These calculated values have been blurred a little, so none is exact

approximate r2SCAN predicts that interstitial Mo, q = +6 in In2O3 (bixbyite) (remark: r2SCAN's barrier changed by -0.56 eV from the smaller supercell to the larger, so it may not be converged in the cell's size; In r2SCAN another form that isn't compact lies up to 0.7 eV below the one that the barrier counts from; The lowest form's or the saddle's largest moves, in the smaller cell and then in HSE06, add up to over 0.8 Å, so HSE06's value is less sure) has a rate-limiting migration barrier (in all three dimensions) of 2.2 eV.

approximate HSE06 gives a complex of a Si atom occupying a Ga site and a V_Ga vacancy in zinc-blende GaAs [F-43m] (remark: v_Ga can rearrange into a lower defect) a binding energy (positive if they attract) (Fermi level at the valence band's top) of 0.26 eV.

approximate HSE06 predicts that Fe on Ga's site next to S on O's site in beta-Ga2O3 (remark: Fe_Ga–S_O(+6) may not be converged; the host may rearrange around Fe_Ga–S_O(+6); S_O(+4) may not be converged; the host may rearrange around S_O(+4)) has a complex binding energy for total charge +6 of 0.52 eV.

approximate HSE06 predicts that a single Si vacancy directly beside the H_i defect in zinc-blende SiGe (an ordered alloy) has an energy gain upon v_Si(-2) + H_i(-1) → v_Si–H_i(-3) of 1.54 eV.

approximate HSE06 gives a C atom occupying a N site paired with the Ga vacancy in wurtzite GaN (remark: C_N–v_Ga(+2) can rearrange into a lower defect; C_N–v_Ga(0) can rearrange into a lower defect; C_N–v_Ga can rearrange into a lower defect) a ε(+2/0) above the valence band maximum of 1.04 eV.

approximate HSE06 predicts that a complex of Ca substituting for Hf and a S_O substitution in monoclinic HfO2 (remark: the host may rearrange around Ca_Hf–S_O(+6); Ca_Hf–S_O(+6) may not be converged; the host may rearrange around Ca_Hf(0); the host may rearrange around S_O(+6); S_O(+6) may not be converged) has a binding energy of the pair in charge state +6 of 1.85 eV.

approximate r2SCAN predicts that interstitially diffusing Pt in charge state 0 in LaAlO3 [R-3c] (rhombohedral) has a migration barrier (in all three dimensions) of 1.26 eV.

approximate HSE06 predicts that the nearest-neighbour pair of the F-on-O substitution and F on the O sublattice in rutile TiO2 (remark: sensitive to the host's soft mode) has a binding energy (positive if they attract) (F_O(+1) + F_O(+1) → F_O–F_O(+2)) of 0.35 eV.

approximate HSE06 predicts that the Cu_i defect and one N atom in place of a host O atom side by side in alpha-quartz SiO2 [P3221] has a distance of the +1/0 level below the conduction band of 4.66 eV.

approximate HSE06 gives Zr occupying one Sc site as a nearest neighbour of substitutional N on the O site in cubic Sc2O3 [Ia-3] a thermodynamic charge transition level (0/-2) from the valence band of 5.7 eV.

approximate r2SCAN predicts that Pd(i) in the 0 charge state in InGaAs2 (ordered zinc-blende) has a long-range migration barrier (within the (0 0 1) plane) of 0.29 eV.

approximate HSE06 gives Ge on Si's site next to interstitial Si in Si-I a binding energy evaluated at mid-gap of -0.1 eV.

approximate r2SCAN predicts that La(Al) diffusing via V(Al) in charge state -3 in AlN (wurtzite) has an energy barrier for diffusion (excluding formation) (within the (0 0 1) plane) of 2.7 eV.

approximate HSE06 predicts that the Si_Al-Zn_Al pair in α-Al2O3 (remark: some electrons of Si_Al–Zn_Al(-4) may be the host's own; Si_Al–Zn_Al(-4) may not be converged; some electrons of Si_Al(-3) may be the host's own) has a binding energy at E_F = the conduction band's bottom of -0.51 eV.

approximate HSE06 gives interstitial Pt with charge 0 in ZnSe (zinc-blende) an activation energy for migration (in all three dimensions) of 0.81 eV.

approximate HSE06 predicts that the W_Hf-V_O pair in HfZrO4 [Pc] (an ordered alloy) has a neutral binding energy of 0.83 eV.

approximate HSE06 predicts that one Si atom in place of a host C atom directly beside a single C vacancy in 4H-SiC (remark: Si_C–v_C can rearrange into a lower defect) has a transition level above valence band (+2/+1) of 0.54 eV.

approximate HSE06 predicts that B on C's site next to O on C's site in diamond has a ε(-1/-2) − E_V of 5.56 eV.

approximate HSE06 predicts that a complex of an As_Te substitution and a missing Cd atom in zinc-blende CdTe [F-43m] (remark: As_Te–v_Cd(+2) can rearrange into a lower defect; the host may rearrange around As_Te–v_Cd(-1); As_Te–v_Cd can rearrange into a lower defect) has a +2/-1 thermodynamic level (from VBM) of 0.92 eV.

approximate HSE06 predicts that La substituting for Ca paired with Y at a site normally held by Ca at nearest-neighbour distance in fluorite CaF2 (remark: the host may rearrange around La_Ca–Y_Ca(-1); the host may rearrange around Y_Ca(-1)) has an association energy for La_Ca(0) + Y_Ca(-1) → La_Ca–Y_Ca(-1) of 1.13 eV.

approximate r2SCAN gives O_N with a neighbouring V_N in the +2 charge state in BN (hexagonal) (remark: The guest and the vacancy have formal charges of one sign, so they may repel, and be kept together only by the definition; At the highest saddle the closed shell isn't the lowest electronic state) a migration barrier (within the (0 0 1) plane) of 5.83 eV.

approximate HSE06 predicts that substitutional Ca on the Zr sublattice next to a Ca atom occupying a Zr site in monoclinic ZrO2 (remark: the host may rearrange around Ca_Zr–Ca_Zr(-2); the host may rearrange around Ca_Zr(0)) has a binding energy (positive if they attract) (Ca_Zr(-2) + Ca_Zr(0) → Ca_Zr–Ca_Zr(-2)) of 0.53 eV.

approximate HSE06 predicts that the nearest-neighbour configuration of the N-on-O substitution and the F-on-O substitution in quartz-type GeO2 (remark: the host may rearrange around F_O–N_O(+3); F_O–N_O(+3) may not be converged; F_O–N_O(+1) has rearranged away from the named sites) has an energy of the +3/+1 transition below the conduction band bottom of 4.91 eV.

approximate HSE06 predicts that the nearest-neighbour configuration of Al on the Ga sublattice and F at an interstitial site in InGaZnO4 [P2/m] (an ordered alloy) (remark: Al_Ga–F_i can rearrange into a lower defect; F_i can rearrange into a lower defect) has a binding energy of the complex formed via Al_Ga(0) + F_i(0) → Al_Ga–F_i(0) of 0.66 eV.